Estimated by a model fitted to DFT

Formula	Functional	Remark	Work of separation W$_{sep}$ [J/m2]
trigonal Ta$_{2}$C (0001)/tetragonal InGaSb$_{2}$ (100) [zincblende (110)]	surrogate r2SCAN+rVV10	this method failed a lab check: work of separation	2.67